crystal, functional, remark, result
"β-Al0.75In0.5Ga0.75O3/β-AlGaO3 interface, strained to β-AlGaO3 (010)", an ML model of a dielectric-dependent hybrid + SOC, this method failed a lab check, valence band lineup (β-Al0.75In0.5Ga0.75O3 measured from β-AlGaO3) 0.14 eV
"β-Al0.25In0.25Ga1.5O3/β-(In0.125Ga0.875)2O3 interface, strained to β-Al0.5Ga1.5O3 (−201)", an ML model of a dielectric-dependent hybrid + SOC, this method failed a lab check, valence band lineup (β-Al0.25In0.25Ga1.5O3 measured from β-In0.25Ga1.75O3) -0.02 eV
SrSnO3/PbZr0.25Ti0.75O3 on BiScO3(001), an ML model of a dielectric-dependent hybrid + SOC, this method failed a lab check, valence band lineup (SrSnO3 measured from PbZr0.25Ti0.75O3) -1.63 eV
SrSn0.5Ti0.5O3/Ba0.5Pb0.5SnO3 on CaSnO3(001), an ML model of a dielectric-dependent hybrid + SOC, this method failed a lab check, valence band lineup (SrSn0.5Ti0.5O3 measured from Ba0.5Pb0.5SnO3) -0.47 eV
"β-(Al0.75In0.25)2O3/β-Al0.25In0.5Ga1.25O3 interface, strained to β-Ga2O3 (−201)", an ML model of a dielectric-dependent hybrid + SOC, this method failed a lab check, valence band lineup (β-Al1.5In0.5O3 measured from β-Al0.25In0.5Ga1.25O3) -0.44 eV
YScO3/BiScO3 on NdScO3(001), an ML model of a dielectric-dependent hybrid + SOC, this method failed a lab check, valence band lineup (YScO3 measured from BiScO3) -0.86 eV
"Ba0.5Ca0.5TiO3/KTaO3 interface, strained to BaSnO3 (001)", an ML model of a dielectric-dependent hybrid + SOC, this method failed a lab check, valence band lineup (Ba0.5Ca0.5TiO3 measured from KTaO3) 0.24 eV
"SrZr0.25Ge0.75O3/SrSn0.25Ti0.75O3 interface, strained to KTa0.5Sb0.5O3 (001)", an ML model of a dielectric-dependent hybrid + SOC, this method failed a lab check, valence band lineup (SrZr0.25Ge0.75O3 measured from SrSn0.25Ti0.75O3) 0.05 eV
"β-(Al0.375Ga0.625)2O3/β-(In0.125Ga0.875)2O3 interface, strained to β-Al0.5Ga1.5O3 (001)", an ML model of a dielectric-dependent hybrid + SOC, this method failed a lab check, valence band lineup (β-Al0.75Ga1.25O3 measured from β-In0.25Ga1.75O3) -0.10 eV
BiAlO3/Na0.5Ag0.5SbO3 on LSAT(001), an ML model of a dielectric-dependent hybrid + SOC, this method failed a lab check, valence band lineup (BiAlO3 measured from Na0.5Ag0.5SbO3) -0.08 eV
"Ba0.5Sr0.5Zr0.25Sn0.75O3/KNbO3 interface, strained to KNbO3 (001)", an ML model of a dielectric-dependent hybrid + SOC, this method failed a lab check, valence band lineup (Ba0.5Sr0.5Zr0.25Sn0.75O3 measured from KNbO3) -0.52 eV
"La0.5Bi0.5GaO3/BaSnO3 interface, strained to SrTiO3 (001)", an ML model of a dielectric-dependent hybrid + SOC, this method failed a lab check, valence band lineup (La0.5Bi0.5GaO3 measured from BaSnO3) 1.39 eV
"Sr0.5Pb0.5Zr0.75Hf0.25O3/PbHf0.25Ti0.75O3 interface, strained to LaScO3 (001)", an ML model of a dielectric-dependent hybrid + SOC, this method failed a lab check, valence band lineup (Sr0.5Pb0.5Zr0.75Hf0.25O3 measured from PbHf0.25Ti0.75O3) -0.09 eV
"β-Al0.75In0.25GaO3/β-Al0.75In0.5Ga0.75O3 interface, strained to β-Ga2O3 (010)", an ML model of a dielectric-dependent hybrid + SOC, this method failed a lab check, valence band lineup (β-Al0.75In0.25GaO3 measured from β-Al0.75In0.5Ga0.75O3) -0.03 eV
"PbTiO3/KTa0.75Nb0.25O3 interface, strained to CaZrO3 (001)", an ML model of a dielectric-dependent hybrid + SOC, this method failed a lab check, valence band lineup (PbTiO3 measured from KTa0.75Nb0.25O3) 1.11 eV
"PbZr0.75Sn0.25O3/LaGa0.5Sc0.5O3 interface, strained to BaSnO3 (001)", an ML model of a dielectric-dependent hybrid + SOC, this method failed a lab check, valence band lineup (PbZr0.75Sn0.25O3 measured from LaGa0.5Sc0.5O3) 0.63 eV
"NaTa0.75Sb0.25O3/NaTa0.5Nb0.5O3 interface, strained to Sr0.5Ca0.5TiO3 (001)", an ML model of a dielectric-dependent hybrid + SOC, this method failed a lab check, valence band lineup (NaTa0.75Sb0.25O3 measured from NaTa0.5Nb0.5O3) -0.33 eV
"β-AlGaO3/β-Ga2O3 interface, strained to β-Al0.5In0.5GaO3 (010)", an ML model of a dielectric-dependent hybrid + SOC, this method failed a lab check, valence band lineup (β-AlGaO3 measured from β-Ga2O3) -0.02 eV
"LaInO3/YInO3 interface, strained to LaYO3 (001)", an ML model of a dielectric-dependent hybrid + SOC, this method failed a lab check, valence band lineup (LaInO3 measured from YInO3) 0.03 eV
"β-Al0.25In0.25Ga1.5O3/β-Al1.25In0.5Ga0.25O3 interface, strained to β-Al0.25In0.25Ga1.5O3 (010)", an ML model of a dielectric-dependent hybrid + SOC, this method failed a lab check, valence band lineup (β-Al0.25In0.25Ga1.5O3 measured from β-Al1.25In0.5Ga0.25O3) 0.17 eV
"BaHf0.75Ti0.25O3/KTa0.25Nb0.75O3 interface, strained to LaInO3 (001)", an ML model of a dielectric-dependent hybrid + SOC, this method failed a lab check, valence band lineup (BaHf0.75Ti0.25O3 measured from KTa0.25Nb0.75O3) -0.37 eV
"SrHfO3/BaTi0.25Ge0.75O3 interface, strained to SrZrO3 (001)", an ML model of a dielectric-dependent hybrid + SOC, this method failed a lab check, valence band lineup (SrHfO3 measured from BaTi0.25Ge0.75O3) -0.78 eV
"SrSnO3/LaLuO3 interface, strained to BaTiO3 (001)", an ML model of a dielectric-dependent hybrid + SOC, this method failed a lab check, valence band lineup (SrSnO3 measured from LaLuO3) -1.21 eV
"SrGeO3/LaScO3 interface, strained to NaNbO3 (001)", an ML model of a dielectric-dependent hybrid + SOC, this method failed a lab check, valence band lineup (SrGeO3 measured from LaScO3) -0.20 eV
β-In0.25Ga1.75O3/β-Al0.75Ga1.25O3 on β-Al0.75In0.5Ga0.75O3(−201), an ML model of a dielectric-dependent hybrid + SOC, this method failed a lab check, valence band lineup (β-In0.25Ga1.75O3 measured from β-Al0.75Ga1.25O3) 0.15 eV
Sr0.5Pb0.5Ti0.75Ge0.25O3/Sr0.5Pb0.5Sn0.75Ge0.25O3 on LaAlO3(001), an ML model of a dielectric-dependent hybrid + SOC, this method failed a lab check, valence band lineup (Sr0.5Pb0.5Ti0.75Ge0.25O3 measured from Sr0.5Pb0.5Sn0.75Ge0.25O3) 0.47 eV
"Ba0.5Pb0.5Sn0.5Ti0.5O3/SrZr0.75Ti0.25O3 interface, strained to Ba0.5Ca0.5HfO3 (001)", an ML model of a dielectric-dependent hybrid + SOC, this method failed a lab check, valence band lineup (Ba0.5Pb0.5Sn0.5Ti0.5O3 measured from SrZr0.75Ti0.25O3) 0.55 eV
"LaScO3/LaSc0.5Lu0.5O3 interface, strained to PrScO3 (001)", an ML model of a dielectric-dependent hybrid + SOC, this method failed a lab check, valence band lineup (LaScO3 measured from LaSc0.5Lu0.5O3) -0.31 eV
"Ba0.5Pb0.5Hf0.75Sn0.25O3/PbSn0.5Ti0.5O3 interface, strained to Ba0.5Sr0.5HfO3 (001)", an ML model of a dielectric-dependent hybrid + SOC, this method failed a lab check, valence band lineup (Ba0.5Pb0.5Hf0.75Sn0.25O3 measured from PbSn0.5Ti0.5O3) -0.43 eV
Sr0.5Ca0.5TiO3/BiAlO3 on KTaO3(001), an ML model of a dielectric-dependent hybrid + SOC, this method failed a lab check, valence band lineup (Sr0.5Ca0.5TiO3 measured from BiAlO3) -0.40 eV
"CaTiO3/Ba0.5Pb0.5Zr0.75Ti0.25O3 interface, strained to Ba0.5Pb0.5Hf0.25Sn0.75O3 (001)", an ML model of a dielectric-dependent hybrid + SOC, this method failed a lab check, valence band lineup (CaTiO3 measured from Ba0.5Pb0.5Zr0.75Ti0.25O3) -0.27 eV
"β-(Al0.75In0.25)2O3/β-Al0.25In0.25Ga1.5O3 interface, strained to β-Ga2O3 (001)", an ML model of a dielectric-dependent hybrid + SOC, this method failed a lab check, valence band lineup (β-Al1.5In0.5O3 measured from β-Al0.25In0.25Ga1.5O3) -0.29 eV